This document contains no calculations or measurements, only machine-learned estimates of what each named method would give. Some random noise has been added.

ML-predicted r2SCAN puts the relaxed separation work for the Ru(0001)-on-C54-type TiSi2(010) interface carrying N at a coverage of 0.54 ML (remark: not checked against measurements) at 2.7 J/m2.
Question: For the interface between Ag(001) and CoSi2(111) (fluorite structure) containing C at a coverage of 1/2 ML (remark: this method has passed no lab check, and failed one on pairs that react), what is the relaxed separation work in ML-predicted r2SCAN+rVV10? Answer: about 1.9 J/m2.
Modelling Pt(111) on rutile-type TiO2(110) with Mg at 0.50 monolayer coverage trapped beneath the film (remark: this method failed a lab check: a work of adhesion's change between two substrates) with ML-predicted r2SCAN+rVV10, one finds that the relaxed separation work (lower of the values for leaving the impurity on the film or on the substrate) is 2.7 J/m2.
Our ML-predicted r2SCAN+rVV10 estimate of the impurity-modified work of separation for the CuPd(110)/tugarinovite-type WO2(100) stack with 6.3 atoms/nm² of F between the layers (remark: this method has passed no lab check, and failed one on pairs that react) is 0.7 J/m2.
Result for a film of NiAl(110) on ZrC(001) (rock salt structure) with H at a dose of 2.3e14 cm^-2 at the interface (remark: not checked against measurements), ML-predicted r2SCAN level, relaxed film-substrate work of separation: 1.5 J/m².
Checked the ML-predicted r2SCAN+rVV10 work of separation for Ag(001)/Mo2N(001) (anti-anatase structure) with 1/4 ML of B between film and substrate (remark: this method has passed no lab check, and failed one on pairs that react) and got about 1.7 J/m2.
If ML-predicted r2SCAN is used for the Ni(111)/SnO2(100) (rutile structure) junction incorporating an amount of B equivalent to 0.50 ML (remark: not checked against measurements), the resulting interfacial work of separation is 2.6 J/m².
Estimated interfacial work of separation for the Cu(111)-on-Sr2TiO4(001) (K2NiF4 structure) interface carrying 4.0 C atoms per square nanometre (remark: not checked against measurements) (ML-predicted r2SCAN): 1.0 J/m².
Estimated work of separation (relaxed, with the impurity staying on whichever surface gives the lower energy) for Mg(0001) deposited over 4.0e14 atoms/cm² of B on Ti-ended 211 MAX-type Ti2AlN(0001) (remark: not checked against measurements) (ML-predicted r2SCAN): 2.9 J/m2.
We report the ML-predicted r2SCAN+rVV10 relaxed interfacial work of separation for a layer of Sb(0001) on a substrate of Ni2Si(100) (Co2Si structure) with 10.8 atoms of H per square nanometre sandwiched between them (remark: this method has passed no lab check, and failed one on pairs that react) as 0.8 J/m².
The value we adopt for the ML-predicted r2SCAN separation energy per unit area (after relaxation, impurity kept on the side that minimizes the energy) of a film of Cr(110) on β-silicon nitride-type Si3N4(10-10) with 9.1 atoms of Al per square nanometre at the interface (remark: not checked against measurements) is about 2.7 J/m².
